Properties predicted by machine learning for materials that may not exist:

compound, symmetry, system, theory, remark, result
hydrazoic acid, #36, -, ML-HSE06+D3, -, predicted band-gap energy 5.97 eV
Sm4Ti3Re6Si8Sn2Sb4, #14, -, ML-r²SCAN, -, elastic shear modulus 74 GPa
non-crystalline Sb7As13S80, -, -, ML-r2SCAN+rVV10, a learned potential made the glass, formation energy E_f 0.01 eV atom⁻¹
amorphous Ca0.6Si0.4O1.02N0.25 on monolayer WSe2, -, -, ML-r2SCAN with hybrid band edges, a learned potential made the glass; this method failed a lab check, electron injection barrier 2.53 eV
HfSi on top of AlSb(110), -, -, ML-r²SCAN, -, areal energy density of the interface 1.29 J m⁻²
Sr2BiTaO6(001) slab, #12, from the bulk band edges, ML-r²SCAN, -, ionization potential (IP) 3.42 eV
K5InMo4O16(100) slab, #15, -, ML-r²SCAN, -, specific surface energy 0.33 J m⁻²
monoclinic AlWO4(20-1) with a fcc Pb(110) overlayer, -, -, ML-r2SCAN+rVV10 with HSE06 band edges, this method failed a lab check, n-SBH 0.34 eV